Machine-learning estimates, not calculations

ML-estimated HSE06 hybrid DFT run on m-hafnium dioxide, defect pair of beryllium in an interstitial position and yttrium on the hafnium site (remark: shallow levels aren't counted) finished: (+/-) transition level below the conduction band = 1.11 eV
ML-estimated HSE06 hybrid DFT run on beta-Si3N4 (space group P63/m), P on Si's site next to Zn on Si's site (remark: shallow levels aren't counted) finished: (0/-) acceptor level above the valence band = 0.95 eV
ML-predicted HSE06 hybrid DFT run on alpha-aluminium oxide (space group R-3c, #167), defect pair of titanium on the aluminum site and nickel on the aluminum site finished: binding energy Eb for (Ni_Al–Ti_Al)³⁻ formed from Ni_Al²⁻ + Ti_Al⁻ (positive if bound) = -0.4 eV
estimated HSE06 hybrid DFT run on wurtzite GaN (space group P63mc), Ta on Ga's site next to W on Ga's site finished: binding energy Eb for (Ta_Ga–W_Ga)⁵⁺ formed from Ta_Ga²⁺ + W_Ga³⁺ (positive if bound) = -2.42 eV
ML-r2SCAN meta-GGA run on ZrO2 (space group P42/nmc), In migration by the interstitial mechanism, tetragonal, charge +3 finished: migration barrier = 2.17 eV
surrogate r2SCAN meta-GGA run on aluminum nitride (AlN), interstitial silicon (Siᵢ) diffusion, charge state +2 finished: migration barrier = 1.35 eV
surrogate HSE06 hybrid DFT run on cassiterite (stannic oxide), defect pair of chlorine in an interstitial position and zinc on the tin site finished: binding energy Eb for (Zn_Sn–Clᵢ)⁰ formed from Zn_Sn⁻ + Clᵢ⁺ (positive if bound) = 1.83 eV
ML-predicted r2SCAN meta-GGA run on zinc telluride (ZnTe), interstitial copper (Cuᵢ) diffusion, charge state +2 finished: migration barrier = 0.37 eV
ML-HSE06 hybrid DFT run on 3C-silicon carbide (space group F-43m, #216), defect pair of tellurium on the silicon site and magnesium on the silicon site (remark: shallow levels aren't counted) finished: (+/0) donor level above the valence band = 0.38 eV
surrogate HSE06 hybrid DFT run on IGZO (InGaZnO₄) (space group P2/m, #10), defect pair of nitrogen on the oxygen site and calcium on the zinc site, ordered arrangement of the alloy atoms (remark: shallow levels aren't counted) finished: (5+/4+) transition level above the valence band = 0.24 eV
surrogate HSE06 hybrid DFT run on zinc-blende Si₀.₅Ge₀.₅, defect pair of nickel in an interstitial position and phosphorus on the germanium site, ordered arrangement of the alloy atoms finished: binding energy Eb for neutral pair from neutral constituents (positive if bound) = 0.13 eV
ML-estimated HSE06 hybrid DFT run on cubic yttrium(III) oxide, defect pair of hydrogen in an interstitial position and chlorine on the oxygen site finished: binding energy Eb for neutral pair from neutral constituents (positive if bound) = 3.79 eV
estimated HSE06 hybrid DFT run on bixbyite indium sesquioxide (space group Ia-3, #206), defect pair of carbon in an interstitial position and selenium on the oxygen site finished: binding energy Eb for (Se_O–Cᵢ)⁰ formed from Se_O⁰ + Cᵢ⁰ (positive if bound) = 0.31 eV
ML-predicted HSE06 hybrid DFT run on gallium(III) phosphide (GaP), defect pair of chromium in an interstitial position and boron on the gallium site finished: binding energy Eb for neutral pair from neutral constituents (positive if bound) = 0.36 eV
surrogate HSE06 hybrid DFT run on hexagonal La2O3 (space group P-3m1), F on O's site next to Zn on La's site (remark: shallow levels aren't counted) finished: (+/0) donor level above the valence band = 0.76 eV
surrogate HSE06 hybrid DFT run on β-gallia, defect pair of phosphorus on the oxygen site and beryllium on the gallium site (remark: shallow levels aren't counted) finished: (4+/2+) transition level above the valence band = 1.99 eV
ML-predicted HSE06 hybrid DFT run on wurtzite ZnO (space group P63mc), Si on Zn's site next to interstitial Co finished: binding energy Eb for EF at the VBM (positive if bound) = -2.05 eV
ML-estimated HSE06 hybrid DFT run on indium(III) phosphide (InP), defect pair of strontium on the indium site and cadmium on the indium site finished: binding energy Eb for (Cd_In–Sr_In)⁺ formed from Cd_In⁻ + Sr_In⁺ + h⁺ (positive if bound) = 0.44 eV
ML-predicted HSE06 hybrid DFT run on h-boron nitride (space group P6₃/mmc, #194), defect pair of cobalt in an interstitial position and beryllium in an interstitial position finished: binding energy Eb for (Beᵢ–Coᵢ)⁰ formed from Beᵢ⁰ + Coᵢ⁰ (positive if bound) = 0.87 eV
ML-predicted HSE06 hybrid DFT run on silicon (Si), defect pair of manganese in an interstitial position and a substitutional carbon dopant finished: binding energy Eb for neutral pair from neutral constituents (positive if bound) = 0.19 eV
surrogate HSE06 hybrid DFT run on tetragonal stannous oxide, defect pair of tungsten on the tin site and nitrogen on the oxygen site finished: binding energy Eb for neutral pair from neutral constituents (positive if bound) = 1.26 eV
surrogate r2SCAN meta-GGA run on beryllia (BeO) (space group P6₃mc, #186), interstitial platinum (Ptᵢ) diffusion, wurtzite, charge state +2 finished: migration barrier = 1.68 eV
ML-predicted r2SCAN meta-GGA run on aluminum arsenide (AlAs), interstitial zirconium (Zrᵢ) diffusion, charge state 0 finished: migration barrier = 1.85 eV
ML-estimated HSE06 hybrid DFT run on α-quartz silicon dioxide (space group P3₂21, #154), defect pair of the oxygen self-interstitial and rhenium on the silicon site (remark: shallow levels aren't counted) finished: (+/0) donor level above the valence band = 3.34 eV
ML-predicted HSE06 hybrid DFT run on fluorite calcium fluoride, defect pair of manganese in an interstitial position and zinc on the calcium site finished: binding energy Eb for (Zn_Ca–Mnᵢ)⁴⁺ formed from Zn_Ca⁰ + Mnᵢ⁴⁺ (positive if bound) = 0.94 eV
surrogate HSE06 hybrid DFT run on anatase (titania), defect pair of fluorine in an interstitial position and nitrogen on the oxygen site finished: binding energy Eb for EF at the CBM (positive if bound) = -0.01 eV
ML-predicted HSE06 hybrid DFT run on ordered Hf₀.₅Zr₀.₅O₂ (space group Pc, #7), defect pair of a zirconium vacancy and boron on the hafnium site, ordered arrangement of the alloy atoms finished: binding energy Eb for (B_Hf–V_Zr)⁻ formed from B_Hf⁻ + V_Zr⁰ (positive if bound) = 1.05 eV
ML-estimated HSE06 hybrid DFT run on gallium(III) arsenide (GaAs), defect pair of sulfur on the arsenic site and carbon on the gallium site finished: binding energy Eb for (C_Ga–S_As)⁰ formed from C_Ga⁻ + S_As⁺ (positive if bound) = 1.11 eV
ML-estimated HSE06 hybrid DFT run on rutile GeO2 (space group P42/mnm), Lu on Ge's site next to Si on Ge's site finished: binding energy Eb for (Lu_Ge–Si_Ge)⁰ formed from Lu_Ge⁰ + Si_Ge⁰ (positive if bound) = 0.3 eV
ML-HSE06 hybrid DFT run on gallium antimonide (GaSb), defect pair of iron in an interstitial position and yttrium on the gallium site (remark: shallow levels aren't counted) finished: (+/0) donor level above the valence band = 0.26 eV
surrogate HSE06 hybrid DFT run on germanium (Ge), defect pair of hydrogen in an interstitial position and a substitutional fluorine dopant (remark: shallow levels aren't counted) finished: (2+/0) transition level above the valence band = 0.3 eV
ML-estimated r2SCAN meta-GGA run on boron arsenide (BAs) (space group F-43m, #216), interstitial vanadium diffusion, zinc-blende, charge state 0 finished: migration barrier = 2.64 eV